Machine-learning estimates, not calculations

TiSi2(010) [Cmcm]/Cu2SiS3(010) [Cc] interface
functional: estimated r2SCAN+rVV10
remark: this method failed a lab check: work of separation
work of separation: 1.99 J/m2

V3Ge(111) [Pm-3n]/TiAl(001) [P4/mmm] interface
functional: estimated r2SCAN+rVV10
work of separation: 4.28 J/m2

Cmcm Pd3Te2(010) on P4/nmm LaCuOS(001)
functional: estimated r2SCAN+rVV10
remark: this method failed a lab check: work of separation
work of separation: 1.45 J/m2

P42/mnm IrO2(101) on Fm-3m Co2FeAl(111)
functional: estimated r2SCAN+rVV10
work of separation: 3.65 J/m2

ZrSi2(001) [Cmcm]/CuAl2(211) [I4/mcm] interface
functional: estimated r2SCAN+rVV10
work of separation: 2.32 J/m2

PtSb(10-10) [P63/mmc]/TiAlN2(110) [P4/mmm] [rock salt (100)] interface
functional: estimated r2SCAN+rVV10
work of separation: 0.99 J/m2

RuO2(110) [P42/mnm]/ZnO(0001)A [P63mc] interface
functional: estimated r2SCAN+rVV10
remark: this method failed a lab check: work of separation
work of separation: 1.85 J/m2

NbP(103) [I41md]/HfSi(001) [Pnma] interface
functional: estimated r2SCAN+rVV10
work of separation: 2.53 J/m2

LaSn3(100) [Pm-3m]/Cr3C2(001) [Pnma] interface
functional: estimated r2SCAN+rVV10
work of separation: 2.76 J/m2

ScPt(111) [Pm-3m]/Mo3Ga(111) [Pm-3n] interface
functional: estimated r2SCAN+rVV10
work of separation: 3.63 J/m2

ZnGeO3(0001) [R-3]/IrF3(0001) [R-3c] interface
functional: estimated r2SCAN+rVV10
work of separation: 2.15 J/m2

Al(100) [Fm-3m]/LaMg3(100) [Fm-3m] interface
functional: estimated r2SCAN+rVV10
work of separation: 1.82 J/m2

Fm-3m NiSi2(111) on I41md NbAs(101)
functional: estimated r2SCAN+rVV10
work of separation: 2.41 J/m2

Li3P(0001) [P63/mmc]/Na2Se(111) [Fm-3m] interface
functional: estimated r2SCAN+rVV10
work of separation: 0.46 J/m2

Pd(001) bonded to N-terminated Ta2N(0001)
functional: estimated r2SCAN+rVV10
remark: this method has passed no lab check, and failed one on pairs that react
work of separation: 2.66 J/m2

InS(101) [Pnnm]/MgB7(001) [Imma] interface
functional: estimated r2SCAN+rVV10
work of separation: 2.08 J/m2

Fm-3m Pt(100) on P63/mmc Be(0001)
functional: estimated r2SCAN+rVV10
work of separation: 5.25 J/m2

CrO2(100) [P42/mnm]/LaSF(101) [P4/nmm] interface
functional: estimated r2SCAN+rVV10
remark: this method failed a lab check: work of separation
work of separation: 0.93 J/m2

Fd-3m HfMo2(110) on Pm-3m TaIr3(110)
functional: estimated r2SCAN+rVV10
work of separation: 6.33 J/m2

Ni(111) bonded to zinc blende-structured BN(110)
functional: estimated r2SCAN+rVV10
remark: this method failed its lab check
work of separation: 2.12 J/m2

Cu(001) bonded to YTaO4(−111)
functional: estimated r2SCAN+rVV10
remark: this method failed a lab check: a work of adhesion's change between two substrates
work of separation: 0.88 J/m2

Zr(0001) bonded to Li3PO4(010)
functional: estimated r2SCAN+rVV10
remark: this method failed a lab check: a work of adhesion's change between two substrates
work of separation: 0.95 J/m2

Nb2GaC(0001) [P63/mmc]/FeAs2(001) [Pnnm] interface
functional: estimated r2SCAN+rVV10
remark: this method failed a lab check: work of separation
work of separation: 4.45 J/m2

Fd-3m MgIn2S4(100) on Fm-3m NaCl(100)
functional: estimated r2SCAN+rVV10
work of separation: 0.25 J/m2